{"formula": "YAlS3", "sg": "Pna21, orthorhombic", "xc": "ML-DFT-HSE06", "predicted E_gap [eV]": 3.65}
{"formula": "Tl2BaV2O7", "sg": "C2, monoclinic", "xc": "ML-DFT-HSE06", "predicted E_gap [eV]": 4.31}
{"formula": "RbPbMg2Br8", "sg": "R-3, rhombohedral", "xc": "ML-DFT-HSE06", "predicted E_gap [eV]": 0.69}
{"formula": "KNp6O18", "sg": "P1, triclinic", "xc": "ML-DFT-HSE06", "predicted E_gap [eV]": 2.65}
{"formula": "C16H10N4O5", "sg": "C2/c", "xc": "ML-DFT-HSE06", "predicted E_gap [eV]": 2.77}
{"formula": "KNaBaMgI6", "sg": "Cc, monoclinic", "xc": "ML-DFT-HSE06", "predicted E_gap [eV]": 4.43}
{"formula": "TiTa3Mo4", "sg": "P4/mmm, tetragonal", "xc": "ML-DFT-HSE06", "predicted E_gap [eV]": 0.00}
{"formula": "Ca2Ge3Br2F12", "sg": "P2/c", "xc": "ML-DFT-HSE06", "predicted E_gap [eV]": 4.70}
{"formula": "MnSbP", "sg": "I212121, orthorhombic", "xc": "ML-QSGW", "predicted E_gap [eV]": 0.56}
{"formula": "WPd2O2S4", "sg": "R3m, rhombohedral", "xc": "ML-HSE06+D3", "predicted E_gap [eV]": 0.92}
{"formula": "Sr4Mn3ZnCd4Br24", "sg": "Cm, monoclinic", "xc": "ML-DFT-HSE06", "predicted E_gap [eV]": 3.77}
{"formula": "Ta2Zn3Sn7S7", "sg": "I41md", "xc": "ML-DFT-HSE06", "predicted E_gap [eV]": 0.00}
{"formula": "Al3In3Si6N14", "sg": "P-43m", "xc": "ML-DFT-HSE06", "predicted E_gap [eV]": 3.79}
{"formula": "CsRbYBO6", "sg": "P-1, triclinic", "xc": "ML-DFT-HSE06", "predicted E_gap [eV]": 5.15}
{"formula": "Pb3(BO3)2", "sg": "P-1", "xc": "ML-DFT-HSE06", "predicted E_gap [eV]": 3.70}
{"formula": "Ba4V2O9", "sg": "P-62m", "xc": "ML-DFT-HSE06", "predicted E_gap [eV]": 4.11}
{"formula": "Cs2Nd2PuS6", "sg": "Imma, orthorhombic", "xc": "ML-DFT-HSE06", "remark": "4f levels left out", "predicted E_gap [eV]": 1.87}
{"formula": "cesium lanthanum double tungstate", "sg": "C2/c, monoclinic", "xc": "ML-GW (G₀W₀@r²SCAN)", "predicted E_gap [eV]": 5.91}
{"formula": "Na2ZnSe2", "sg": "Ibam, orthorhombic", "xc": "ML-DFT-HSE06", "predicted E_gap [eV]": 2.94}
{"formula": "CsKWF6", "sg": "P1, triclinic", "xc": "ML-DFT-HSE06", "predicted E_gap [eV]": 2.47}
{"formula": "Cs2Ni2TeO6", "sg": "C2/m", "xc": "ML-DFT-HSE06", "predicted E_gap [eV]": 3.96}
{"formula": "ScAg3Se3", "sg": "R-3, rhombohedral", "xc": "ML-DFT-HSE06", "predicted E_gap [eV]": 1.59}
{"formula": "Cs2CuCdInS4", "sg": "Cc, monoclinic", "xc": "ML-G0W0 with spin-orbit coupling", "predicted E_gap [eV]": 2.53}
{"formula": "KAg7Ga8Te8Se8", "sg": "P1", "xc": "ML-HSEsol", "predicted E_gap [eV]": 1.41}
{"formula": "KRb7Nb2O7", "sg": "R3m", "xc": "ML-GW (G₀W₀@r²SCAN)", "predicted E_gap [eV]": 2.10}
{"formula": "Cu2Cr3TeS4", "sg": "P6/mmm", "xc": "ML-DFT-HSE06", "predicted E_gap [eV]": 0.00}
{"formula": "C4H12N6O4As2", "sg": "C2/c", "xc": "ML-DFT-HSE06", "predicted E_gap [eV]": 5.49}
{"formula": "Y3ScO6", "sg": "R-3", "xc": "ML-G0W0 with spin-orbit coupling", "predicted E_gap [eV]": 6.89}
{"formula": "Sc10Ge2Te9", "sg": "Ia-3, cubic", "xc": "ML-DFT-HSE06", "predicted E_gap [eV]": 0.00}
{"formula": "LaSc14TiO24", "sg": "P1, triclinic", "xc": "ML-DFT-HSE06", "predicted E_gap [eV]": 2.41}
{"formula": "Fr2YbAgF6", "sg": "Fmm2, orthorhombic", "xc": "ML-DFT-HSE06", "predicted E_gap [eV]": 4.28}
{"formula": "CaBiTi(PO4)3", "sg": "R3c, rhombohedral", "xc": "ML-DD-RSH-CAM with spin-orbit coupling", "predicted E_gap [eV]": 5.16}